Machine-learning estimates, not calculations

[surrogate r2SCAN+rVV10] Cu(111) on top of YSi(010) (CrB structure) (remark: this method has passed no lab check, and failed one on pairs that react): reversible work per unit area to separate the interface into two free surfaces = 2.3 J/m^2
[surrogate r2SCAN+rVV10] Fm-3m Au(100) on I4/mmm Bi2O2Se(103) (remark: this method failed a lab check: work of separation): work per unit area to separate the interface into two free surfaces = 1 J/m^2
[surrogate r2SCAN+rVV10] ZnO(101̄0) [P6₃mc]/HfO₂(100) [Pca2₁] junction: work per unit area to separate the interface into two free surfaces = 1.8 J/m^2
[surrogate r2SCAN+rVV10] TiAl(101) on top of ZnAl₂O₄(001) (spinel structure) (remark: this method failed a lab check: a work of adhesion's change between two substrates): reversible work per unit area to separate the interface into two free surfaces = 1.5 J/m^2
[surrogate r2SCAN+rVV10] YB₁₂(111) [Fm3̄m]/W₂B(101) [I4/mcm] junction: work per unit area to separate the interface into two free surfaces = 5.4 J/m^2
[surrogate r2SCAN+rVV10] ZnF₂(110) [P4₂/mnm]/Ar(111) [Fm3̄m] junction: work per unit area to separate the interface into two free surfaces = 0.2 J/m^2
[surrogate r2SCAN+rVV10] BaGeF₆(112̄0) [R3̄m]/Cu₂ZnSiS₄(010) [Pmn2₁] junction: work per unit area to separate the interface into two free surfaces = 0.3 J/m^2
[surrogate r2SCAN+rVV10] Ni₂B(101) [I4/mcm]/C(100) [Fd3̄m] junction (remark: this method failed a lab check: work of separation): work per unit area to separate the interface into two free surfaces = 4.2 J/m^2